Estimated by a model fitted to DFT

| Compound | Theory | Remark | Result |
|---|---|---|---|
| MoSe2(0001)/NaErS2(10-14) interface | surrogate r²SCAN+rVV10 | - | ideal work of separation (W_sep) 0.32 J m⁻² |
| P42/mnm Ti2N(210) on I4/mmm Gd2BiO2(103) | surrogate r²SCAN+rVV10 | - | ideal work of separation (W_sep) 2.76 J m⁻² |
| Ag3Sn(021)/TiAl3(101) interface | surrogate r²SCAN+rVV10 | - | ideal work of separation (W_sep) 2.34 J m⁻² |
| CrB(111)/ZrN(100) interface | surrogate r²SCAN+rVV10 | - | ideal work of separation (W_sep) 2.83 J m⁻² |
| interface between Ce(111) and SrO(110) (rock salt type) | surrogate r²SCAN+rVV10 | this method failed a lab check: a work of adhesion's change between two substrates | separation work 1.83 J m⁻² |
| RuO2(100)/PrBr3(10-10) interface | surrogate r²SCAN+rVV10 | this method failed a lab check: work of separation | ideal work of separation (W_sep) 0.74 J m⁻² |
| Im-3m Fe(110) on R-3c LaAlO3(01-12) | surrogate r²SCAN+rVV10 | this method failed a lab check: work of separation | ideal work of separation (W_sep) 1.48 J m⁻² |
| ZrGe2(010)/PdCu3(111) interface | surrogate r²SCAN+rVV10 | - | ideal work of separation (W_sep) 3.08 J m⁻² |
| Fm-3m NbN(100) on I41md TaP(101) | surrogate r²SCAN+rVV10 | - | ideal work of separation (W_sep) 2.56 J m⁻² |
| TbZn(100)/MgAl2O4(100) interface | surrogate r²SCAN+rVV10 | this method failed a lab check: work of separation | ideal work of separation (W_sep) 2.67 J m⁻² |
| Pb(100)/NdN(100) interface | surrogate r²SCAN+rVV10 | this method failed a lab check: work of separation | ideal work of separation (W_sep) 0.95 J m⁻² |
| ScGe(001)/CoPt(100) interface | surrogate r²SCAN+rVV10 | - | ideal work of separation (W_sep) 3.84 J m⁻² |
| I41/amd Mo2N(001) on I-42m Cu2HgSiTe4(001) | surrogate r²SCAN+rVV10 | this method failed a lab check: work of separation | ideal work of separation (W_sep) 2.15 J m⁻² |
| YMg(100)/TaNi2(110) interface | surrogate r²SCAN+rVV10 | - | ideal work of separation (W_sep) 3.3 J m⁻² |
| P63/mmc NiSb(10-11) on Cmcm VB(010) | surrogate r²SCAN+rVV10 | - | ideal work of separation (W_sep) 3.96 J m⁻² |
| interface between Pd(111) and ThO2(110) (fluorite type) | surrogate r²SCAN+rVV10 | this method failed a lab check: a work of adhesion's change between two substrates | separation work 1.38 J m⁻² |